# Predictions of a model fitted to DFT for real and hypothetical materials (not first-principles results)

According to ML-r²SCAN, monoclinic Al2Pb2O7 [#15] has an atomization energy per atom of 4.83 eV per atom.
At the ML-r²SCAN level, tetragonal HfZr7Ta24Nb24 [#111] shows an atomization energy per atom of 7.01 eV per atom.
According to ML-r²SCAN, triclinic Sr3ScInSb4 [#2] has an atomization energy per atom of 3.44 eV per atom.
At the ML-r²SCAN level, orthorhombic TiAlBiAs [#24] shows an atomization energy per atom of 3.69 eV per atom.
According to ML-r²SCAN, cubic AlB3N4 [#215] has an atomization energy per atom of 6.29 eV per atom.
According to ML-r2SCAN+rVV10, Rb3NaCe3Te8 [R-3m] has an atomization energy per atom of 3.81 eV per atom.
At the ML-r²SCAN level, rhombohedral CoCu3Be8 [#160] shows an atomization energy per atom of 4.08 eV per atom.
At the ML-r²SCAN level, monoclinic CuNiSi2O6 [#15] shows an atomization energy per atom of 5.66 eV per atom.
According to ML-r²SCAN, trigonal NaAgRhF6 [#149] has an atomization energy per atom of 3.58 eV per atom.
According to ML-r²SCAN, cubic PrZn3NiSb4 [#216] has an atomization energy per atom of 2.89 eV per atom.
At the ML-r2SCAN+rVV10 level, monoclinic C4H2N2NiO5S [#4] shows an atomization energy per atom of 5.13 eV per atom.
At the ML-r2SCAN+rVV10 level, tetragonal ScTi3Mn3 [#121] shows an atomization energy per atom of 4.23 eV per atom.
At the ML-r²SCAN level, tetragonal YAu2Ga2 [#129] shows an atomization energy per atom of 3.99 eV per atom.
At the ML-r²SCAN level, Be5Nb8Cr5Ni6 [P1] shows an atomization energy per atom of 4.92 eV per atom.
According to ML-r²SCAN, tetragonal Ca5ZnTl4 [#123] has an atomization energy per atom of 2.50 eV per atom.
According to ML-r²SCAN, tetragonal TaV10Ir4S [#115] has an atomization energy per atom of 5.96 eV per atom.
At the ML-r²SCAN level, TiAlBi [Pca21] shows an atomization energy per atom of 3.65 eV per atom.
At the ML-r2SCAN+rVV10 level, CaZn3O4 [Ama2] shows an atomization energy per atom of 4.33 eV per atom.
According to ML-r²SCAN, monoclinic Sr2Nb3C6 [#12] has an atomization energy per atom of 6.45 eV per atom.
At the ML-r²SCAN level, tetragonal CuOs2B2 [#139] shows an atomization energy per atom of 6.50 eV per atom.
According to ML-r2SCAN+rVV10, rhombohedral Rb6SeBr4 [#167] has an atomization energy per atom of 2.95 eV per atom.
According to ML-r²SCAN, orthorhombic V4Si8CN4 [#65] has an atomization energy per atom of 5.51 eV per atom.
According to ML-r²SCAN, LaGaWO6 [P2/c] has an atomization energy per atom of 6.28 eV per atom.
According to ML-r²SCAN, tetragonal La4ON3 [#123] has an atomization energy per atom of 6.06 eV per atom.
According to ML-r²SCAN, cubic LiMg2Al [#225] has an atomization energy per atom of 2.17 eV per atom.
According to ML-r2SCAN+rVV10, orthorhombic AlTeS [#63] has an atomization energy per atom of 3.81 eV per atom.
At the ML-r²SCAN level, monoclinic CaPbSi2O6 [#15] shows an atomization energy per atom of 5.93 eV per atom.
According to ML-r2SCAN+rVV10, orthorhombic ZnIn6Se7S2 [#44] has an atomization energy per atom of 3.31 eV per atom.
According to ML-r2SCAN+rVV10, monoclinic C10H11CuO3 [#11] has an atomization energy per atom of 4.89 eV per atom.
According to ML-r2SCAN+rVV10, monoclinic Ta3V2Sb5Au6Se14 [#8] has an atomization energy per atom of 4.09 eV per atom.
At the ML-r²SCAN level, tetragonal AgFe4Al8 [#139] shows an atomization energy per atom of 4.05 eV per atom.
At the ML-r2SCAN+rVV10 level, trigonal Mg2CdBr6 [#162] shows an atomization energy per atom of 3.00 eV per atom.